Machine-learning estimates, not calculations

[estimated HSE06] silicon, one Ga atom in place of a host Si atom adjacent to one K atom in an interstitial position: binding energy of the neutral pair = 1.74 eV
[surrogate r2SCAN] In2O3, C on the O site paired with a O vacancy in the -2 charge state, bixbyite: kinetic barrier to long-range diffusion = 2.62 eV
[surrogate HSE06] SiGe, ordered as zinc blende (the real alloy is random), Ge monovacancy immediately neighbouring Be occupying one Si site: charge-conserving binding energy for Be_Si(-2) + v_Ge(0) + 2 h⁺ → Be_Si–v_Ge(0) = 1.14 eV
[ML-predicted HSE06] hexagonal La2O3 (P-3m1), nearest-neighbour configuration of a single Fe atom replacing La and a single B atom replacing La: binding energy for all-neutral constituents = 0.4 eV
[ML-estimated HSE06] beta-Si3N4 (P63/m), Cd substituting for Si paired with a Ge atom occupying a Si site (remark: shallow levels aren't counted): transition level below conduction band (0/-1) = 4.95 eV
[ML-predicted HSE06] wurtzite BeO, Br(i) with charge -1: migration barrier = 1.78 eV
[estimated HSE06] zinc-blende ZnS (F-43m), one La atom in place of a host Zn atom paired with K at an interstitial site at nearest-neighbour distance: binding energy for E_F pinned at the valence band's top = -0.23 eV
[ML-estimated HSE06] zinc-blende GaAs (F-43m), Fe-on-Ga substitution and the In-on-Ga substitution side by side: stabilization energy of the pair in Fe_Ga(0) + In_Ga(0) → Fe_Ga–In_Ga(0) = 0.04 eV
[surrogate HSE06] theta-Al2O3 (C2/m), nearest-neighbour configuration of Nb substituting for Al and K at an interstitial site: binding energy (positive if they attract) (Nb_Al(+2) + K_i(+1) → Nb_Al–K_i(+3)) = -0.82 eV
[ML-estimated HSE06] HfSiO4 (I41/amd), H at an interstitial site in the first coordination shell of As substituting for O: association energy for As_O(+1) + H_i(+1) → As_O–H_i(+2) = 0.39 eV
[estimated HSE06 hybrid DFT] 3C-SiC (F-43m), vanadium (V, which isn't a vacancy) on Si's site next to interstitial H: binding energy (isolated defects minus complex) for neutral pair from neutral constituents = 1.89 eV
[ML-predicted HSE06] monoclinic HfO2, Cr_i defect as a nearest neighbour of W on the Hf sublattice: binding energy of the complex formed via W_Hf(+2) + Cr_i(+1) → W_Hf–Cr_i(+3) = -0.02 eV
[ML-estimated HSE06] wurtzite ZnO, nearest-neighbor pair of a Zn_i interstitial and a H atom at an interstitial site: binding energy of the complex formed via H_i(+1) + Zn_i(+2) + 2 e⁻ → H_i–Zn_i(+1) = -0.23 eV
[estimated HSE06] monoclinic ZrO2, In_Zr-Sr_Zr pair: binding energy of the complex formed via In_Zr(0) + Sr_Zr(0) → In_Zr–Sr_Zr(0) = 0.85 eV
[ML-HSE06] wurtzite AlN, N vacancy as a nearest neighbour of one Si atom in place of a host N atom (remark: shallow levels aren't counted): ε(+3/+2) referenced to the valence band edge = 0.72 eV
[estimated HSE06] fluorite CaF2, Ti-on-Ca substitution in the first coordination shell of the O-on-F substitution (remark: shallow levels aren't counted): CBM-referenced depth of ε(+1/0) = 4.04 eV
[surrogate HSE06] hexagonal GaN, first-neighbour pair formed by substitutional Sb on the Ga site and the Na_Ga substitutional defect (remark: shallow levels aren't counted): +1/0 transition level relative to the CBM (downward) = 2.73 eV
[surrogate HSE06] Cu2O (Pn-3m), Cl_i-F_i complex (remark: shallow levels aren't counted): 0/-1 charge-state transition energy above the VBM = 1.36 eV
[ML-predicted HSE06] sphalerite ZnSe, Be atom at an interstitial site next to an extra, interstitial H atom (remark: shallow levels aren't counted): +3/+1 ionization level above the VBM = 0.46 eV
[ML-estimated HSE06] rock-salt MgO, interstitial Cr atoms [0]: rate-limiting migration barrier = 0.47 eV
[ML-estimated HSE06] low quartz (SiO2), lithium at a silicon site paired with a copper atom at an interstitial site: equilibrium binding energy at the conduction band's bottom = -0.15 eV
[estimated HSE06] germanium, In_Ge-C_i complex: defect-pair binding energy for In_Ge(-1) + C_i(0) → In_Ge–C_i(-1) = 0.47 eV
[ML-HSE06] cubic BN, O_N-Zr_B complex: defect-pair binding energy for O_N(+1) + Zr_B(+1) → O_N–Zr_B(+2) = -0.19 eV
[surrogate HSE06] beta-Ga2O3 (C2/m), In on Ga's site next to K on Ga's site: energy lowering upon pairing, In_Ga(0) + K_Ga(+2) → In_Ga–K_Ga(+2) = -0.03 eV